# Values estimated by a neural network for possibly hypothetical materials

Formula & Symmetry & Theory & Imaginary part of the interband dielectric function at 1.5 eV \\
\hline
La2Rh2In intermetallic & C2/c, #15 & ML-DFT (r2SCAN) & 25.2 \\
Ta14TiGa2Co24 intermetallic & F-43m, #216 & ML-DFT (r2SCAN) & 33.8 \\
BaHg2Hf2 & P42/mnm & ML-DFT (r2SCAN) & 22.2 \\
Zr6MnZn intermetallic & Pm-3, #200 & ML-DFT (r2SCAN) & 35.8 \\
Y4Ga2Fe intermetallic & R-3m, #166 & ML-DFT (r2SCAN) & 20.5 \\
Sc6As3Sr2S & C2/m & ML-r2SCAN+rVV10 & 10.3 \\
HfIrRhAl intermetallic & P-42m, #111 & ML-DFT (r2SCAN) & 15.0 \\
Y2AgAu4Ge3 & P-4m2 & ML-DFT (r2SCAN) & 17.9 \\
Ca3RuB7 (calcium ruthenium boride) & Cmcm, #63 & ML-DFT (r2SCAN) & 11.4 \\
Au2RuTe3 (gold ruthenium telluride) & P-31m, #162 & ML-r2SCAN+rVV10 & 22.1 \\
Pt4Pa5Sn2 intermetallic & P2/m, #10 & ML-DFT (r2SCAN) & 29.9 \\
Y4ZnGa2Ni intermetallic & Pnma, #62 & ML-DFT (r2SCAN) & 24.3 \\